Values estimated by a neural network for possibly hypothetical materials (not simulated directly):

| compound | symmetry | system | functional | work function [eV] |
|---|---|---|---|---|
| rhombohedral magnesium vanadium oxide MgV3O6 (0001) surface | R-3, No. 148 | - | ML-DFT-r2SCAN | 3.30 |
| hexagonal Nb5Fe3 intermetallic | P63/mcm, No. 193 | (10-10) face | ML-DFT-r2SCAN | 4.13 |
| tetragonal hafnium platinum carbide Hf2PtC (110) surface | P-4m2, No. 115 | - | ML-DFT-r2SCAN | 3.93 |
| monoclinic Sr4Cu9Zn24 intermetallic | C2/m, No. 12 | (010) face | ML-DFT-r2SCAN | 3.59 |